Estimates for ideal, clean interfaces

Ti (10-10) (P6$_{3}$/mmc) with an YP (100) (Fm-3m) overlayer
functional: ML-estimated r2SCAN+rVV10
work of interfacial separation: 2.5 J m-2

ScNi$_{2}$ (110) (Fd-3m) with a Mo$_{3}$Al$_{2}$C (110) (P4$_{1}$32) overlayer
functional: ML-estimated r2SCAN+rVV10
work of interfacial separation: 4.7 J m-2

Ce(001) on YF3(001) (β-YF3 structure)
functional: ML-estimated r2SCAN+rVV10
remark: this method failed a lab check: a work of adhesion's change between two substrates
work of separation (WoS): 1.3 J m-2

Ce (001)/rutile-type MgF$_{2}$ (101) interface
functional: ML-estimated r2SCAN+rVV10
remark: this method failed a lab check: a work of adhesion's change between two substrates
work of separation (WoS): 0.8 J m-2

Ga$_{2}$S$_{3}$ (010) (Cc) with a TiSi$_{2}$ (010) (Cmcm) overlayer
functional: ML-estimated r2SCAN+rVV10
remark: this method failed a lab check: work of separation
work of interfacial separation: 1.3 J m-2

Sb$_{2}$Se$_{3}$ (100) (Pnma) with a Pt$_{5}$Se$_{4}$ (001) (P2$_{1}$/c) overlayer
functional: ML-estimated r2SCAN+rVV10
remark: this method failed a lab check: work of separation
work of interfacial separation: 0.5 J m-2

LaCd (111) (Pm-3m) with a Zr (0001) (P6$_{3}$/mmc) overlayer
functional: ML-estimated r2SCAN+rVV10
work of interfacial separation: 2.3 J m-2

BaCO$_{3}$ (100) (Pnma) with a CuTe (001) (Pmmn) overlayer
functional: ML-estimated r2SCAN+rVV10
remark: this method failed a lab check: work of separation
work of interfacial separation: 0.3 J m-2